Estimates, from a fitted model

For each compound: ML-estimated bandgap [electron volts]; ML-estimated incompressibility [GPa]; ML-estimated melting point [K]; ML-estimated Debye temperature [K]
Sc₁.₃Gd₂.₇S₆: 1.80, 82, 1779, 305
EuTlBi0.97Pb0.03Se4 (Ama2): 0.73, 36.2, 1077, 148
Cs2NaBiCl5.82F0.18: 3.32, 20.2, 863, 171
AgBi2Cl7: 2.87, 27.0, 620, 149
Ni₀.₉₆Cu₀.₀₄O: 3.45, 185, 2067, 576
NaSb0.85As0.15Te2: 0.60, 23.8, 820, 166
Br₆TcTl₂: 1.79, 19.2, 778, 121
TaAg3Se4: 2.26, 21.6, 1063, 141
RbEuCl3: 3.05, 22.7, 1018, 181
Bi₀.₄₆S₀.₃₅Sb₁.₅₄Se₂.₆₅: 0.98, 34.6, 864, 179
Rb5TbMo4O16: 3.94, 31.9, 1198, 247
H₉MnNi: 3.02, 29.3, 486, 433
MgMnS₂: 3.15, 69, 1758, 399
Cs2HgPtCl6: 2.45, 18.7, 765, 135
Mn₀.₁₄TePb₀.₈₆: 0.44, 38.3, 1091, 163
BDyO₈Sb₂: 3.51, 133, 1619, 426